MoB contact to AlGaN2(10-10) by ML-r2SCAN with HSE06 band edges (remark: this method failed a lab check) → electron barrier 1.84 eV
ScB2 contact to diamond(100) by ML-r2SCAN with HSE06 band edges (remark: this method failed a lab check) → electron barrier 4.09 eV